Surrogate-model predictions

Compound & Functional & Remark & Result \\
\hline
Al3Sc(111) on B-ended MoB2(0001) (rhombohedral MoB2 structure) & estimated r2SCAN+rVV10 & this method has passed no lab check, and failed one on pairs that react & work of interfacial separation per unit area 3 J m-2 \\
Pnma Ni2Si(101) on C2/c Cu6Sn5(001) & estimated r2SCAN+rVV10 & - & interface separation energy 2.6 J m-2 \\
film of Ti2InN(10-10) (P63/mmc) on Ti2O(10-10) (P-3m1) & estimated r2SCAN+rVV10 & - & interface separation energy 3.5 J m-2 \\
film of Ti3AlC(110) (Pm-3m) on VB2(10-11) (P6/mmm) & estimated r2SCAN+rVV10 & - & interface separation energy 4.6 J m-2 \\
film of MgGeN2(010) (Pna21) on MgO(100) (Fm-3m) & estimated r2SCAN+rVV10 & - & interface separation energy 0.9 J m-2 \\
V(110) on monoclinic tungsten trioxide-type WO3(001) & estimated r2SCAN+rVV10 & this method failed a lab check: a work of adhesion's change between two substrates & work of interfacial separation per unit area 3.1 J m-2 \\
film of ZrGe(001) (Pnma) on InSe(0001) (P-6m2) & estimated r2SCAN+rVV10 & this method failed a lab check: work of separation & interface separation energy 0.7 J m-2 \\
film of Zr5Si3(10-10) (P63/mcm) on PtGe2(010) (Pnnm) & estimated r2SCAN+rVV10 & - & interface separation energy 3.1 J m-2 \\
Pm-3m LaSn3(100) on Pm-3n V3Si(111) & estimated r2SCAN+rVV10 & - & interface separation energy 3 J m-2 \\
Na(110) on FeB-type ZrSi(210) & estimated r2SCAN+rVV10 & this method has passed no lab check, and failed one on pairs that react & work of interfacial separation per unit area 1.1 J m-2 \\
Fm-3m Co2FeAl(100) on Cmce KO(111) & estimated r2SCAN+rVV10 & this method failed a lab check: work of separation & interface separation energy 0.4 J m-2 \\
film of BaAg2(011) (Imma) on HfIr3(111) (Pm-3m) & estimated r2SCAN+rVV10 & - & interface separation energy 2.2 J m-2 \\
Cmcm YGe3(021) on Fm-3m CdF2(110) & estimated r2SCAN+rVV10 & this method failed a lab check: work of separation & interface separation energy 0.9 J m-2 \\
Cmcm NiB(010) on Fm-3m Rb2Te(110) & estimated r2SCAN+rVV10 & this method failed a lab check: work of separation & interface separation energy 0.6 J m-2 \\
Pm-3m TbZn(110) on Pm-3m ScPd3(111) & estimated r2SCAN+rVV10 & - & interface separation energy 3 J m-2 \\
film of TiSi2(111) (Fddd) on KCl(100) (Fm-3m) & estimated r2SCAN+rVV10 & this method failed a lab check: work of separation & interface separation energy 0.3 J m-2 \\